Surrogate-model predictions (not first-principles results):

## F-43m InSb(110) on Pmc21 InGaN2(010) [wurtzite (10-10)]
ML-r²SCAN+rVV10 results
remark: this method failed a lab check
work per unit area to separate the interface into two free surfaces: 1.29 J m-2

## rhombohedral Sb2Te3 (0001)/cubic CsPbCl3 (110) junction
ML-r²SCAN+rVV10 results
remark: this method failed a lab check
work per unit area to separate the interface into two free surfaces: 0.22 J m-2

## Pnma TiSi(001) on R-3 Pd20Te7(01-12)
ML-r²SCAN+rVV10 results
remark: this method failed a lab check
work per unit area to separate the interface into two free surfaces: 2.96 J m-2

## zircon-type HfSiO4 (101)/tetragonal SnO (001) junction
ML-r²SCAN+rVV10 results
remark: this method failed a lab check
work per unit area to separate the interface into two free surfaces: 0.51 J m-2

## NaCl-type NaH (100)/tetragonal Na2HgO2 (001) junction
ML-r²SCAN+rVV10 results
remark: this method failed a lab check
work per unit area to separate the interface into two free surfaces: 0.31 J m-2

## orthorhombic Nb2B3 (111)/hexagonal Ru (0001) junction
ML-r²SCAN+rVV10 results
remark: this method failed a lab check
work per unit area to separate the interface into two free surfaces: 4.75 J m-2

## P63mc Ru7B3(10-10) on F-43m YNiSb(110)
ML-r²SCAN+rVV10 results
remark: this method failed a lab check
work per unit area to separate the interface into two free surfaces: 3.35 J m-2

## orthorhombic GdAlO3 (100)/cubic GeTe (100) junction
ML-r²SCAN+rVV10 results
remark: this method failed a lab check
work per unit area to separate the interface into two free surfaces: 0.73 J m-2

## rhombohedral MoS2 (0001)/rhombohedral CaPtF6 (01-12) junction
ML-r²SCAN+rVV10 results
remark: this method failed a lab check
work per unit area to separate the interface into two free surfaces: 0.22 J m-2

## orthorhombic YF3 (101)/trigonal MgI2 (0001) junction
ML-r²SCAN+rVV10 results
remark: this method failed a lab check
work per unit area to separate the interface into two free surfaces: 0.24 J m-2

## P21/m Ir4Si5(001) on I-42d CuGaS2(110)
ML-r²SCAN+rVV10 results
remark: this method failed a lab check
work per unit area to separate the interface into two free surfaces: 1.59 J m-2

## P3121 GeO2(01-11) on Pm-3m MgAu(111)
ML-r²SCAN+rVV10 results
remark: this method failed a lab check
work per unit area to separate the interface into two free surfaces: 2.30 J m-2

## orthorhombic LaAsTe (001)/orthorhombic MoO3 (100) junction
ML-r²SCAN+rVV10 results
remark: this method failed a lab check
work per unit area to separate the interface into two free surfaces: 1.04 J m-2

## orthorhombic CaB2O4 (001)/cation-ordered rock-salt Li3NbO4 (100) junction
ML-r²SCAN+rVV10 results
remark: this method failed a lab check
work per unit area to separate the interface into two free surfaces: 0.69 J m-2

## Fm-3m NiSi2(110) on C2/m Ga2O3(100)
ML-r²SCAN+rVV10 results
remark: this method failed a lab check
work per unit area to separate the interface into two free surfaces: 0.52 J m-2

## P4/nmm PrSF(001) on Pm-3m SrTiO3(100)
ML-r²SCAN+rVV10 results
remark: this method failed a lab check
work per unit area to separate the interface into two free surfaces: 0.84 J m-2

## hexagonal Nb4AlC3 (0001)/cubic LaAlO3 (110) junction
ML-r²SCAN+rVV10 results
remark: this method failed a lab check
work per unit area to separate the interface into two free surfaces: 2.04 J m-2

## tetragonal TiAl3 (101)/cubic MgSe2 (100) junction
ML-r²SCAN+rVV10 results
remark: this method failed a lab check
work per unit area to separate the interface into two free surfaces: 2.46 J m-2

## trigonal BaMg2Bi2 (0001)/tetragonal SnO2 (100) junction
ML-r²SCAN+rVV10 results
remark: this method failed a lab check
work per unit area to separate the interface into two free surfaces: 1.21 J m-2

## Fm-3m ZrO2(110) on F-43m YNiBi(110)
ML-r²SCAN+rVV10 results
remark: this method failed a lab check
work per unit area to separate the interface into two free surfaces: 1.58 J m-2

## Fm-3m MgO(100) on Fm-3m RbH(100)
ML-r²SCAN+rVV10 results
remark: this method failed a lab check
work per unit area to separate the interface into two free surfaces: 0.27 J m-2

## half-Heusler HoNiSb (110)/cubic Y2O3 (110) junction
ML-r²SCAN+rVV10 results
remark: this method failed a lab check
work per unit area to separate the interface into two free surfaces: 1.31 J m-2

## rhombohedral RbLaS2 (0001)/rhombohedral RbTmO2 (0001) junction
ML-r²SCAN+rVV10 results
remark: this method failed a lab check
work per unit area to separate the interface into two free surfaces: 1.19 J m-2

## hexagonal AuSn (0001)/tetragonal ScVO4 (101) junction
ML-r²SCAN+rVV10 results
remark: this method failed a lab check
work per unit area to separate the interface into two free surfaces: 0.62 J m-2